Properties predicted by machine learning for known or invented materials.

Q: What does ML-HSE06 hybrid DFT give for RaSr₂V₂O₈ (R-3m, #166)?
A: The electronic contribution to the dielectric constant is 3.50.

Q: What does ML-r²SCAN+U and HSE06 give for Bi₂Mg₈O₁₁ (P4₁2₁2, #92)?
A: The electronic contribution to the dielectric constant is 3.92.

Q: What does ML-r²SCAN and r²SCAN+rVV10 give for LiAg₃O₂ (Ibam, #72)?
A: The electronic contribution to the dielectric constant is 6.88.

Task: estimate the ML-HSE06 hybrid DFT result for C₁₂H₁₂B₂N₄ (P2₁/c, #14).
Answer: electronic contribution to the dielectric constant 2.85

Q: What does ML-HSE06 hybrid DFT give for Cu2MgO4 (P2/m)?
A: The electronic contribution to the dielectric constant is 5.53.

Q: What does ML-r²SCAN and r²SCAN+rVV10 give for Au2In2Te3Se (P-1)?
A: The electronic contribution to the dielectric constant is 9.5.

Task: estimate the ML-r2SCAN meta-GGA result for Cr4SeS5 (Iba2).
Answer: electronic contribution to the dielectric constant 11.2

Task: estimate the ML-r2SCAN meta-GGA result for HgAs₄ (P4₁2₁2, #92).
Answer: electronic contribution to the dielectric constant 15.3

Q: What does ML-HSE06 hybrid DFT give for RbLi3USn2RhS8 (Cm)?
A: The electronic contribution to the dielectric constant is 6.93.

Task: estimate the ML-r2SCAN meta-GGA result for Ga7SnNO9 (P-1).
Answer: electronic contribution to the dielectric constant 4.05

Task: estimate the ML-r2SCAN meta-GGA result for LaScO₃ (C2, #5).
Answer: ion-clamped dielectric constant (r²SCAN) 4.41

Q: What does ML-r2SCAN meta-GGA give for Li₅Mg₃GeN₅ (P1, #1)?
A: The ion-clamped dielectric constant (r²SCAN) is 4.61.

Task: estimate the ML-r2SCAN meta-GGA result for MnTe (P4/nmm, #129).
Answer: ion-clamped dielectric constant (r²SCAN) 7.20

Q: What does ML-HSE06 hybrid DFT give for YSc₃C₃ (P222₁, #17)?
A: The electronic contribution to the dielectric constant is 12.6.

Q: What does ML-HSE06 hybrid DFT give for Ta₃Sb(PO₄)₆ (R3, #146)?
A: The electronic contribution to the dielectric constant is 3.07.

Q: What does ML-r2SCAN meta-GGA give for double perovskite Ca₂ScNbO₆?
A: The ion-clamped dielectric constant (r²SCAN) is 4.52.

Task: estimate the ML-HSE06 hybrid DFT result for Sr₁₆Ti₁₆O₄₇S (Fmm2, #42).
Answer: electronic contribution to the dielectric constant 4.90

Q: What does ML-r²SCAN and r²SCAN+rVV10 give for Ba₂YBS₅ (Cmc2₁, #36)?
A: The electronic contribution to the dielectric constant is 5.00.

Q: What does ML-r2SCAN meta-GGA give for Sr₂Ir₃N₃O₁₄ (P4₂/mmc, #131)?
A: The electronic contribution to the dielectric constant is 5.23.

Task: estimate the ML-r2SCAN meta-GGA result for C₄H₄N₈O₂ (Cm, #8).
Answer: ion-clamped dielectric constant (r²SCAN) 2.73

Q: What does ML-r2SCAN meta-GGA give for Tl₂ScSbS₄ (R-3m, #166)?
A: The ion-clamped dielectric constant (r²SCAN) is 10.9.

Q: What does ML-r2SCAN meta-GGA give for CaMgS₂ (R-3m, #166)?
A: The ion-clamped dielectric constant (r²SCAN) is 4.78.

Task: estimate the ML-HSE06 hybrid DFT result for AlCrInNiF₉ (P312, #149).
Answer: electronic contribution to the dielectric constant 2.35

Task: estimate the ML-r2SCAN meta-GGA result for SiB₆H₂₅N₇ (P4/n, #85).
Answer: ion-clamped dielectric constant (r²SCAN) 2.42